Estimated by a model fitted to DFT

Within ML-predicted DFT-HSE06, an interstitial Ni atom complexed with a Ti-on-Ga substitution in GaN (gallium mononitride) is found to have a pairing energy (positive = bound) for Ti_Ga⁺ + Niᵢ⁺ → (Ti_Ga-Niᵢ)²⁺ of -0.43 eV. Sc on C's site next to interstitial Li in 4H-SiC [P63mc] was studied in ML-predicted DFT-HSE06 (remark: shallow levels aren't counted), where its (3+/2+) thermodynamic transition level above the valence band edge equals 0.07 eV. An Y-on-Al substitution complexed with a Be-on-Al substitution in corundum (aluminum(III) oxide) was studied in ML-predicted DFT-HSE06 (remark: shallow levels aren't counted), where its (0/-) thermodynamic transition level above the valence band edge equals 1.42 eV. Within ML-estimated DFT-HSE06, an interstitial O atom complexed with a Ga-on-Cd substitution in CdTe (cadmium(II) telluride) is found to have a pairing energy (positive = bound) for Ga_Cd⁺ + Oᵢ⁰ → (Ga_Cd-Oᵢ)⁺ of 0.2 eV.